- CrLu in contact with a-SiO₂: ML-DFT (r2SCAN) (remark: a learned potential made the glass) rigid work of separation 2.75 J m-2
- crystalline Mo₃ZrN₄ in contact with a-Al₂O₃, with 7 interfacial O atoms per nm²: ML-DFT (r2SCAN) (remark: a learned potential made the glass) rigid work of separation 3.12 J m-2
- ZnSi in contact with a-ZrO₂, with 4.5 interfacial O atoms per nm²: ML-DFT (r2SCAN) (remark: a learned potential made the glass) rigid work of separation 3.07 J m-2
- HfBi in contact with a-ZrO₂: ML-DFT (r2SCAN) (remark: a learned potential made the glass) rigid work of separation 1.77 J m-2